Approximate values: calculated results with some random noise added.

For the Mg_{Hf}–Ta_{Hf} center in ferroelectric orthorhombic HfO₂ (remark: some electrons of Mg_Hf–Ta_Hf(-6) may be the host's own; Mg_Hf–Ta_Hf(-6) may not be converged; some electrons of Mg_Hf–Ta_Hf(-7) may be the host's own; Mg_Hf–Ta_Hf(-7) may not be converged), the transition level below conduction band (-6/-7) expected from approximate HSE06 is about 0.60 eV.
For In on Hf's site next to Y on Hf's site in monoclinic HfO2 (P21/c) (remark: the host may rearrange around In_Hf–Y_Hf(0)), we find the approximate HSE06 transition level below conduction band (0/-2) to be about 4.53 eV.
We report the approximate HSE06 transition level below conduction band (+1/0) for the P_{C}–S_{C} center in 4H-SiC as 0.7 eV.
Using approximate HSE06, we find that the transition level below conduction band (-2/-3) for the Ti_{Hf}–Y_{Hf} center in ordered Hf₀.₅Zr₀.₅O₂ (Pc, monoclinic, an ordered alloy) is 0.18 eV.
Within the approximate HSE06 approximation, the transition level below conduction band (+1/-3) for the C_{O}–Sc_{Zr} center in monoclinic ZrO₂ takes the value about 1.88 eV.
System: the C_{Ga}–Cd_{Ga} center in wurtzite GaN; functional: approximate HSE06; transition level below conduction band (+1/0): about 2.61 eV.
